# Predictions of a model fitted to DFT for materials that may not exist

Calculations on RhIn3 in Im-3 with ML-r2SCAN+rVV10 yield an optical dielectric constant (imaginary part, 633 nm) of 26.4.